All results below come from a machine-learned surrogate that estimates what the named method would give; none is a calculation or measurement. Some random noise has been added.

Entry for the NiAl(110)/VC(001) (rock salt structure) interface with Cl at a coverage of 3/4 ML (remark: this method has passed no lab check, and failed one on pairs that react): surrogate r2SCAN+rVV10 work of separation = 0.52 J/m2.
Surrogate r2SCAN+rVV10 predicts the relaxed separation work for Pb(001) deposited over 2.6e14 O atoms per square centimetre on TaSi2(11-21) (C40 structure) (remark: this method has passed no lab check, and failed one on pairs that react) to be 1.07 J/m2.
In this work, the relaxed work of separation (impurity left on the energetically preferred surface) for In(101) on TaSi2(11-21) (C40 structure) with C at 6.9 atoms per nm² between them (remark: this method has passed no lab check, and failed one on pairs that react) at the surrogate r2SCAN+rVV10 level is 1.4 J/m2.
Our surrogate r2SCAN estimate of the interfacial work of separation (both surfaces relaxed, impurity retained by the one that binds it more strongly) for the Pb(111)/scheelite-type HfGeO4(112) interface with Cl at 0.62 monolayer coverage (remark: not checked against measurements) is 0.84 J/m2.
Next is the Bi(0001)/V-ended VB2(0001) (aluminium diboride structure) interface after the addition of H at a coverage of 1.71 ML (remark: this method has passed no lab check, and failed one on pairs that react), where surrogate r2SCAN+rVV10 puts the relaxed film-substrate work of separation at 0.81 J/m2.
Method: surrogate r2SCAN; property: work of separation (relaxed, with the impurity staying on whichever surface gives the lower energy); structure: In(101) in contact with FeB-type TiSi(210) across an interface containing H at a coverage of 0.93 ML (remark: not checked against measurements); value: 0.8 J/m².
Going by surrogate r2SCAN, the relaxed separation energy per unit area for the In(101)/La2SiO5(-101) (X1 oxyorthosilicate structure) interface with O at a dose of 9.0e14 cm^-2 (remark: not checked against measurements) should be 0.9 J/m².
The surrogate r2SCAN+rVV10 value of the relaxed interfacial work of separation for the Cu(111)/RuO2(100) (rutile structure) interface with 2.7 atoms of Cl per square nanometre (remark: this method has passed no lab check, and failed one on pairs that react) is about 1.1 J/m2.
The surrogate r2SCAN+rVV10 functional places the work of separation after relaxation for the Bi(0001)/tungsten carbide-type TaN(10-10) interface with H impurities at 7.9e14 cm⁻² (remark: this method has passed no lab check, and failed one on pairs that react) at 0.45 J/m².
According to surrogate r2SCAN, the relaxed interfacial work of separation for an overlayer of Re(0001) on monoclinic tungsten trioxide-type WO3(010) with an amount of H equivalent to 2/3 ML at the buried interface (remark: not checked against measurements) equals about 0.4 J/m2.
